Properties predicted by machine learning for real and hypothetical materials (not simulated directly).

* ZnSnCAs (space group Cc): ML-r²SCAN+rVV10 B0 74 GPa
* KLa5P2O13 (space group I-43d): ML-r2SCAN B0 111 GPa